Neural-network predictions for possibly hypothetical materials (not simulated directly)

[ML-DFT (r2SCAN)] CrAl₃Mg₈K₄Te₁₆ (P4̄m2), neutral point defect V_{Mg}: change in net magnetic moment per vacancy = -0.867 Bohr magnetons
[ML-r2SCAN+rVV10] C₁₅H₁₈Cl₂O₃ (P1̄): ΔE to next CB = 0.05 eV
[ML-DFT (r2SCAN)] Fe₃V₂Sc (Ima2): magnetization = 0.401 T
[ML-hybrid DFT (HSE06)] Ba₂FeNb₂O₉H (P2₁/m): refraction index = 2.04
[ML-DFT (r2SCAN)] Au₂TiHf (Cmcm): universal anisotropic index = 1.28
[ML-DFT (r2SCAN)] Sr6Ag5Ga (Cmmm): imaginary dielectric function ε_2 (interband only) at 0.75 eV = 37.4
[ML-DFT (r2SCAN)] Ca₃GeSb₂F₄ (P3̄m1): atomization energy per atom = 4.57 eV atom⁻¹
[ML-r2SCAN+rVV10] Ba₅SiS₄Cl₆ (C2/c): V/N = 29.0 A^3/atom
[ML-DFT (r2SCAN)] RuSmGe (P4/nmm): 66 component of the elastic stiffness tensor in Voigt notation = 94.6 GPa
[ML-DFT (r2SCAN)] Cu₂Pd₃Y (P6/mmm): dip reflectance = 57.1 %
[ML-r2SCAN+rVV10 shifted to the HSE06 gap] Ra2P2S6 (P31m): 589 nm absorption coefficient due to k-conserving transitions = 0.0 per μm
[ML-r2SCAN+U] MoLaSr₂O₆ (P2₁/c): 12 component of the elastic stiffness tensor in Voigt notation = 118 GPa
[ML-DFT (r2SCAN)] Ca₃SbO₆ (Cm): Young's modulus = 127 GPa
[ML-DFT (r2SCAN)] Co₇Ge (Pm3̄) (remark: probably metallic, and in good metals electrons carry most of the heat): minimum lattice thermal conductivity κ_min = 1.27 W/mK
[ML-hybrid DFT (HSE06)] K₂PdO₆H₆ (R3̄): predicted minimum vertical band gap in the presence of SOC = 3.86 eV
[ML-r2SCAN+rVV10] CaBa₂PN (P1): E(VB) − E(VB−1) = 0.077 eV
[ML-r2SCAN+rVV10 shifted to the HSE06 gap] C₁₈H₁₁S₃O₂ (P1): Δn (long-wavelength limit) = 0.96
[ML-DFT (r2SCAN)] Al₅O (Cmmm): resistivity–mean free path product along the best axis = 7.5 ×10⁻¹⁶ Ω m²
[ML-r2SCAN+rVV10] Bi₃Pd₅Sc₂ (Cmce): density ρ = 10.5 g cm⁻³
[ML-DFT (r2SCAN)] Sr₂RhHC (P4/mmm): resistivity–mean free path product along the worst axis = 94 ×10⁻¹⁶ Ω m²
[ML-DFT (r2SCAN)] Ag₈Co (I4/mmm): resistivity–mean free path product along the worst axis = 15.8 ×10⁻¹⁶ Ω m²
[ML-DFT (r2SCAN)] Ag₅NCl₂ (R3̄m): ionic contribution to the dielectric constant = 4.9
[ML-r2SCAN+rVV10] amorphous Sn64Ga24In12 oxide (remark: a learned potential made the glass): mean bond length ⟨d⟩ = 2.046 angstrom
[ML-r2SCAN+rVV10] PtInY₂ (Cmcm), neutral point defect V_{In}: change in net magnetic moment per vacancy = -0.002 Bohr magnetons